Approximate values from a learned model (not simulated directly):

When Cr on AlGaN2(0001) is calculated with ML-r2SCAN meta-GGA, the specific interface energy γi is 1.81 J/m^2.

When a ScSn2/InGaAs2 (110) Schottky junction is calculated with ML-r2SCAN meta-GGA, the specific interface energy γi is 0.06 J/m^2.

We ran ML-r2SCAN meta-GGA on V3Sn on SiGe(001) and found that its specific interface energy γi is 0.65 J/m^2.

When a Nb2AlC/InAlAs2 (110) Schottky junction is calculated with ML-r2SCAN meta-GGA, the specific interface energy γi is 0.70 J/m^2.

We ran ML-r2SCAN meta-GGA on HfMo2 on ZnS(001) and found that its specific interface energy γi is 0.27 J/m^2.

We ran ML-r2SCAN meta-GGA on a TiN/3C-SiC (100) Schottky junction and found that its specific interface energy γi is 2.02 J/m^2.

We ran ML-r2SCAN meta-GGA on AuSn on AlGaSb2(001) and found that its specific interface energy γi is 0.44 J/m^2.

When TaB on InP(110) is calculated with ML-r2SCAN meta-GGA, the specific interface energy γi is 1.72 J/m^2.

When ScCo on Si(111), with segregated Ti is calculated with ML-r2SCAN meta-GGA, the specific interface energy γi is -0.28 J/m^2.

We ran ML-r2SCAN meta-GGA on a WC/CdTe (001) Schottky junction and found that its specific interface energy γi is 2.64 J/m^2.

We ran ML-r2SCAN meta-GGA on a Ti5Si3/β-Ga2O3 (100) Schottky junction and found that its specific interface energy γi is -1.64 J/m^2.

When VP4 on AlN(000-1) is calculated with ML-r2SCAN meta-GGA, the specific interface energy γi is 2.07 J/m^2.